Estimated by a model fitted to DFT

crystal, system, theory, remark, "+3/+2 level, VBM-referenced [eV]"
wurtzite GaN, Mo substituting for Ga and the Fe_Ga substitutional defect side by side, ML-HSE06, shallow levels aren't counted, 0.64